Ni5Ga3 on 6H-SiC(0001)
functional: ML-r2SCAN with HSE06 band edges
remark: this method failed a lab check
Schottky barrier Φ_n: 1.12 eV

MoO₂(010)–Ta(110) interface
functional: ML-r2SCAN+rVV10
remark: this method failed a lab check
W_sep: 3.75 J m-2

LaSi₂ (space group P6/mmm), neutral Si vacancy (V_Si), at the Si-rich extreme
functional: ML-r2SCAN meta-GGA
energy of formation: -0.11 eV

orthorhombic V₂MoO₈(010) with a C49 ZrSi₂(021) overlayer
functional: ML-r2SCAN+rVV10
remark: this method failed a lab check
W_sep: 2.36 J m-2